Surrogate-model predictions.

| compound | space group | system | functional | remark | result |
|---|---|---|---|---|---|
| cubic Ca$_{4}$SeS$_{3}$ | Pm$\bar{3}$m | - | ML-r2SCAN meta-GGA | - | electron effective mass m* 0.43 m₀ |
| In0.6875Ga0.3125P/GaAs0.5625P0.4375 on Ge(110) | - | - | ML-HSE06+SOC | this method failed a lab check | conduction-band edge of GaAs$_{0.5625}$P$_{0.4375}$ above that of In$_{0.6875}$Ga$_{0.3125}$P 0.13 eV |
| amorphous Se$_{67}$Te$_{33}$ | - | - | ML-r2SCAN+rVV10 | a learned potential made the glass | elastic modulus (E) 14.9 GPa |
| Ca4HfN4 | P-1 | N vacancy | ML-HSE06 hybrid DFT | further charges may be stable | donor level (+1/0) above E$_{v}$ 2.26 eV |
| trigonal Rb$_{2}$GdYSe$_{4}$ | P$\bar{3}$m1 | - | ML-r2SCAN+rVV10 | - | formation energy per atom -2.04 eV per atom |
| triclinic NaAl$_{4}$Cd$_{3}$Ag$_{21}$ | P1 | - | ML-r2SCAN, quasi-harmonic to first order | - | average linear CTE at room temperature (r2SCAN) 21.0 ×10⁻⁶ K⁻¹ |
| amorphous Ga58Zn36Se6 oxide | - | - | ML-r2SCAN+rVV10 | a learned potential made the glass | mass per unit volume 5.22 g cm⁻³ |
| orthorhombic HgAlSiSb$_{3}$ | C222$_{1}$ | - | ML-r2SCAN+rVV10 | - | bulk modulus B$_{0}$ 55 GPa |
| hexagonal Hf$_{5}$Fe$_{3}$ | P6$_{3}$/mcm | - | ML-r2SCAN meta-GGA | without LO-TO splitting | top zone-centre optical mode 240 1/cm |
| W3Ba on amorphous SiO2 | - | - | ML-r2SCAN meta-GGA | a learned potential made the glass | unrelaxed work of separation 2.03 J/m² |
| full-Heusler Co$_{2}$MnAs | - | - | ML-r2SCAN, quasi-harmonic to first order | - | average linear CTE at room temperature (r2SCAN) 10.8 ×10⁻⁶ K⁻¹ |
| Ga3AlO6 | R-3 | Cl on O's site | ML-HSE06 hybrid DFT | further charges may be stable | acceptor level (0/-1) above E$_{v}$ 5.20 eV |
| Na2Li2Zn2TeSe2S | P21 | - | ML-r2SCAN meta-GGA | - | total (electronic + ionic) dielectric constant 9.5 |
| monoclinic Sr$_{4}$Te$_{3}$S | P2/c | - | ML-r2SCAN+rVV10 | without LO-TO splitting | top zone-centre optical mode 196 1/cm |
| orthorhombic Hf$_{2}$ZrTi$_{3}$Ni$_{2}$Au$_{4}$ | Amm2 | - | ML-r2SCAN meta-GGA | - | bulk modulus B$_{0}$ 154 GPa |
| TaN-terminated Ta$_{2}$N(11$\bar{2}$1) (ε-Fe2N structure)–Rh(001) interface | - | - | ML-r2SCAN+rVV10 | this method failed a lab check | W$_{sep}$ 5.32 J/m² |
| β-In$_{0.25}$Al$_{0.75}$GaO$_{3}$/β-Al$_{0.5}$In$_{0.25}$Ga$_{1.25}$O$_{3}$ interface on β-In$_{0.25}$Ga$_{1.75}$O$_{3}$(001) | - | - | an ML model of a dielectric-dependent hybrid+SOC | this method failed a lab check | valence-band edge of β-Al$_{0.75}$In$_{0.25}$GaO$_{3}$ above that of β-Al$_{0.5}$In$_{0.25}$Ga$_{1.25}$O$_{3}$ -0.08 eV |
| orthorhombic Li$_{2}$TlBi$_{3}$S$_{6}$ | Pmn2$_{1}$ | absolute temperature 300 K | ML-r2SCAN meta-GGA | - | isotope-pure lattice thermal conductivity (LTC) 0.78 W/m-K |
| NiSi(210) (MnP structure)–Cd(0001) interface | - | - | ML-r2SCAN+rVV10 | this method failed a lab check | W$_{sep}$ 1.66 J/m² |
| GaPS₄·2H₂O | P2₁/c, #14 | for T = 300 K | ML-r2SCAN meta-GGA | - | isotope-pure lattice thermal conductivity (LTC) 1.24 W/m-K |
| monoclinic Ba$_{6}$SrLa$_{3}$Zn$_{14}$Ni$_{3}$ | P2 | - | ML-r2SCAN meta-GGA | - | estimated E$_{gap}$ 0.00 eV |
| Hf2Pd on InGaP2(001) | - | - | ML-r2SCAN with HSE06 band edges | this method failed a lab check | n-type Schottky barrier 0.70 eV |
| monoclinic CsRbTlAu$_{2}$Cl$_{6}$ | C2/m | - | ML-r2SCAN+U+rVV10 | - | formation energy per atom -1.21 eV per atom |
| triclinic In$_{2}$CuF$_{6}$ | P$\bar{1}$ | absolute temperature 300 K | ML-r2SCAN+U | - | isotope-pure lattice thermal conductivity (LTC) 2.19 W/m-K |
| triclinic CaMgC$_{10}$O$_{22}$ | P$\bar{1}$ | calcium–carbon anti-site defect pair, charge: 0 | ML-r2SCAN meta-GGA | - | antisite pair formation energy (nearby sites) 3.94 eV |
| amorphous Ge$_{42}$Se$_{35}$Si$_{23}$ | - | - | ML-r2SCAN+rVV10 | a learned potential made the glass | elastic modulus (E) 51.1 GPa |
| monoclinic Y$_{4}$Zr$_{3}$Cu$_{6}$Se$_{3}$S$_{12}$ | C2/m | - | ML-r2SCAN and r2SCAN+rVV10 | - | ion-clamped dielectric constant 8.6 |
| monoclinic In$_{10}$Si$_{5}$Hg$_{5}$As$_{12}$C$_{8}$ | C2/m | - | ML-r2SCAN+rVV10 | - | bulk modulus B$_{0}$ 58 GPa |
| monoclinic GdCl$_{3}$ | Pc | absolute temperature 300 K | ML-r2SCAN meta-GGA | - | isotope-pure lattice thermal conductivity (LTC) 1.07 W/m-K |
| tetragonal LuCo$_{4}$Sc$_{2}$ | P4$_{2}$/mnm | - | ML-r2SCAN meta-GGA | - | bulk modulus B$_{0}$ 110 GPa |
| trigonal MgZnTe$_{2}$ | P3m1 | V$_\text{Mg}$ center, at the defect's most favorable μ limit | ML-r2SCAN+rVV10 with HSE06 band edges | further charges may be stable | midgap formation energy 0.98 eV |
| MgF2 | P63/mmc | (11-23) surface | ML-r2SCAN+rVV10 | - | ionization potential 9.04 eV |